KB4N4 (R-3m)
functional: ML-r2SCAN
bulk modulus: 107 GPa

rhombohedral Ba9 O21 W4 (R-3c, #167)
functional: ML-r2SCAN
bulk modulus: 83 GPa

orthorhombic Cs1 In1 S4 Zn2 (Pmn21, #31)
functional: ML-r2SCAN
bulk modulus: 42.3 GPa

monoclinic Bi3 Cs1 Ge3 Nb1 S3 (C2/m, #12)
functional: ML-r2SCAN+rVV10
bulk modulus: 29.0 GPa

tetragonal Cl1 Cu2 Se1 (I-42d, #122)
functional: ML-r2SCAN+D3
bulk modulus: 60 GPa

tetragonal Ge4 Hf1 Ni3 Y2 (P-4m2, #115)
functional: ML-r2SCAN
bulk modulus: 126 GPa

monoclinic Ag7 F12 Pb1 (Cm, #8)
functional: ML-r2SCAN
bulk modulus: 51.4 GPa

hexagonal Au13 Ba3 Pd1 Sn8 (P-6, #174)
functional: ML-r2SCAN
bulk modulus: 76 GPa